Estimates for ideal, clean interfaces

NiAl(110) bonded to V-terminated V₃Si(001) by ML-estimated r²SCAN+rVV10 (remark: this method has passed no lab check, and failed one on pairs that react) => reversible work per unit area to separate the interface into two free surfaces 3.23 J/m^2
Be(0001) bonded to α-silicon nitride-structured Si₃N₄(0001) by ML-estimated r²SCAN+rVV10 (remark: this method failed its lab check) => reversible work per unit area to separate the interface into two free surfaces 2.07 J/m^2
Fd-3m LaRu2(100) on F-43m CuI(100) by ML-estimated r²SCAN+rVV10 (remark: this method failed a lab check: work of separation) => work per unit area to separate the interface into two free surfaces 1.71 J/m^2
bcc Li(100) grown on C15 ScNi₂(110) by ML-estimated r²SCAN+rVV10 => work per unit area to separate the interface into two free surfaces 2.23 J/m^2